{"formula": "CuZn(110)/YF3(010) stack", "xc": "ML-r2SCAN+rVV10 with HSE06 band edges", "electron barrier [eV]": 3.90}
{"formula": "β-AlxIn1−xGaO3 (x = 0.75)/β-(AlxIn1−x)2O3 (x = 0.75) heterostructure (substrate: β-Al1.5In0.25Ga0.25O3(010))", "xc": "an ML model of a dielectric-dependent hybrid+SOC", "remark": "this method failed a lab check", "hole barrier from the first layer into the second [eV]": 0.27}
{"formula": "LaOF(001) [P4/nmm] on top of WSe2(0001) [P63/mmc]", "xc": "ML-r2SCAN+rVV10 with HSE06 band edges", "valence offset (film less substrate) [eV]": -1.63}
{"formula": "NaPd2F5", "sg": "Imma", "xc": "ML-HSE06", "electronic permittivity": 2.71}
{"formula": "C11H11F2NO3", "sg": "#4", "xc": "ML-HSE06", "predicted band gap [eV]": 4.75}
{"formula": "BiTlTe2", "sg": "#166", "xc": "ML-r2SCAN and r2SCAN+rVV10", "electronic permittivity": 24.7}
{"formula": "RhAlBeSe4", "sg": "#74", "xc": "ML-r²SCAN", "static permittivity": 12.9}
{"formula": "Sb2Nb3S6", "sg": "#193", "xc": "ML-r2SCAN+rVV10", "shear modulus [GPa]": 33.9}
{"formula": "Gd3HfO5N", "sg": "Cmc21", "case": "(101) surface, from the bulk band edges", "xc": "ML-HSE06", "ionization potential [eV]": 5.26}
{"formula": "ZrO2", "sg": "P21/c", "case": "In on Zr's site", "xc": "an ML model of the study of a defect (r2SCAN, against HSE06's band edges, with one trapped carrier's self-interaction removed)", "remark": "further charges may be stable", "defect's formation energy in mid-gap, under the growth that favours it [eV]": 0.28}
{"formula": "InTlNa2S4", "sg": "#10", "xc": "ML-r²SCAN", "hole mass [m_e]": 1.08}
{"formula": "CsGa3Th3Te3", "sg": "C2/m", "case": "(10-1) surface", "xc": "ML-r2SCAN+rVV10", "surface energy [J/m²]": 0.61}
{"formula": "Be4ThN", "sg": "Pbam", "xc": "ML-r²SCAN", "energy of formation [eV per atom]": -0.57}
{"formula": "Rh3Cr on a-ZrO2, with 2 O/nm² at the interface", "xc": "ML-r²SCAN", "remark": "a learned potential made the glass", "unrelaxed work of separation [J/m²]": 2.34}
{"formula": "monolayer GeSe on a Fe(110) electrode", "xc": "ML-r2SCAN+rVV10", "unrelaxed work of separation [J/m²]": 3.29}
{"formula": "NaTbSe2", "sg": "R-3m", "case": "(100) surface", "xc": "ML-r²SCAN", "remark": "4f levels left out", "ionization potential [eV]": 5.34}